Approximate values from a learned model for real and hypothetical materials.

Hf₂Co₆B (P4/mmm), (103) surface | ML-r2SCAN meta-GGA | surface energy 2.6 J/m2